Learned estimates of DFT results for materials that may not exist.

ML-HSE06 gives BCa₄H₁₈K₇ (space group C2, no. 5) an ε∞ of 2.79.
ML-r²SCAN+rVV10 predicts that Bi2InSe4Cl (space group C2/m) (at 300 K) has an isotopically pure lattice thermal conductivity of 1.06 W/m·K.
ML-r²SCAN+U gives Sr4VO6 (space group R-3c) (at 300 K) an isotopically pure lattice thermal conductivity of 2.97 W/m·K.
ML-r²SCAN+rVV10 with HSE06 band edges gives an orthorhombic Cu₃AsS₄(010)/rhombohedral aluminum fluoride (01-12) junction a VBM of Cu₃AsS₄ relative to AlF₃ of 6.82 eV.
ML-r²SCAN gives Ba₂S₆Se₃U (space group C2/m, no. 12) an electron band mass of 15.5 mₑ.
ML-r²SCAN gives Pd₂RhSbSr (space group P4/nmm, no. 129) a Drude plasma energy ħΩ_p of 3.47 eV.
ML-r²SCAN gives amorphous Al₂O₃-Y₂O₃-SiO₂ (21.7 mol% Y₂O₃ and 11.3 mol% SiO₂, balance Al₂O₃) (remark: a learned potential made the glass) a static k value of 10.4.
ML-r²SCAN gives Ni₂Sn₂Zn (space group P-3m1, no. 164) an E_form of -0.16 eV atom⁻¹.